Estimates, from a fitted model

# ML-estimated index n; ML-estimated melting temperature [kelvin]
BeAlSiO4(OAg), 1.77 1585
PbI2O6, 2.11 814
Na2SbH4ClO4, 1.62 622
monoclinic O4PtRb4 (P21/c), 1.84 1024
Ba4CuO12Re2, 2.30 1638
K2MoO3, 1.90 1241
HgI3Na, 2.15 512
KCuI0.03Cl2.97, 1.72 663
K4CaF6, 1.37 1160
Zn2.88Fe0.12P2O8, 1.64 1277
cubic As2BaO6 (Pa-3), 1.76 1431
Ba2ClLaN2, 2.43 1431
Ag2O11P4Sn2, 1.88 868
BeAg2F4, 1.56 758
FOPr, 1.86 2347
F7Mo3S7TeTl, 2.28 682
B3Na3Nd2O9, 1.71 1461
K2Ni2(SeO4)3, 1.68 1104
Mn2H8Se3N2O12, 1.71 654
rubidium hexafluorotitanate (Rb2TiF6), 1.46 849
Pnma KHgBr3(H2O)2, 1.73 466
Ba3MnCuO6, 2.22 1711
cubic Cs2Sn0.9884Pd0.0116Cl6 (Fm-3m), 1.65 790
EuHO, 2.28 1357
CaCr5Li2Mg2O16, 2.03 1229
H2NaO5ScSi, 1.64 1197
Cl4F3NNi, 1.70 350
O5SSr2, 1.64 1566
tin tetrachloride (SnCl4), 1.68 290
Ag8Cd2N2O12S3, 1.99 903
CsF4Tl, 1.51 850
H4NReS4, 2.22 543